Values estimated by a neural network for materials that may not exist

Crystal & Theory & Remark & Work of separation [J/m²] \\
\hline
AgMg(110) on top of KBr(001) & ML-r2SCAN+rVV10 & this method failed a lab check & 0.30 \\
Cd(0001) on top of Y$_{2}$Si$_{2}$O$_{7}$(110) & ML-r2SCAN+rVV10 & this method failed a lab check & 0.55 \\
Tl(0001) on top of β-silicon nitride-structured Si$_{3}$N$_{4}$(0001) & ML-r2SCAN+rVV10 & this method failed a lab check & 0.72 \\
Ta(110) on top of YB$_{6}$(111) & ML-r2SCAN+rVV10 & this method failed a lab check & 3.57 \\